Values estimated by a neural network for materials that may not exist (not simulated directly):

With ML-optB86b-vdW, we obtain for monoclinic Ag4Te7Ru6S8 (C2, monoclinic) a ρ of 7.0 g/cm^3.